Neural-network predictions for possibly hypothetical materials (not calculations).

Sr₃MnH₇ in P4/mbm by ML-r2SCAN meta-GGA → effective mass of holes 8 m₀
ordered Mg₀.₅Cd₀.₅S in P3m1 by ML-r2SCAN and r2SCAN+rVV10 → electronic dielectric constant 4.6
Ag₂BeSnSe₄ in I4̄2m, interstitial H, in the growth that favours it most by ML-r2SCAN+rVV10 with HSE06 band edges (remark: further charges may be stable) → formation energy with the Fermi level at midgap 1.3 eV
V (110)–GaN (112̄0) (wurtzite type) interface by ML-r2SCAN+rVV10 (remark: this method failed a lab check) → interfacial cleavage energy 3.5 J/m2
(110)-oriented full-Heusler Li₂TlBi surface by ML-r2SCAN+rVV10 → VBM depth below vacuum 3.9 eV
monolayer PdSe2 on TiN(100) by ML-r2SCAN+rVV10 with HSE06 band edges (remark: this method failed a lab check) → n-type barrier height 0.7 eV
Na₂ZrCu₂Te₂O₈ in I4/mmm by ML-DD-r2SCANH with spin-orbit coupling → predicted Eg 2.4 eV
Ga(010) on Hf-ended SrHfO3(010) (orthorhombic perovskite structure) by ML-r2SCAN+rVV10 (remark: this method failed a lab check) → interfacial cleavage energy 1.0 J/m2